Approximate values from a learned model for known or invented materials (not calculations):

[ML-r2SCAN meta-GGA] tetragonal NaTl3 (1 0 4) surface (I4/mmm, No. 139): work function φ = 3.3 eV